Machine-learning estimates, not calculations

[ML-HSE06] monoclinic HfO2, Be on Hf's site next to a vacancy of O (remark: shallow levels aren't counted): E(+2/0) − E_VBM = 1.09 eV
[estimated HSE06] diamond cubic Si (Fd-3m), chromium atom occupying a silicon site paired with interstitial chromium (remark: shallow levels aren't counted): energy of the +1/0 transition above the valence band top = 1.09 eV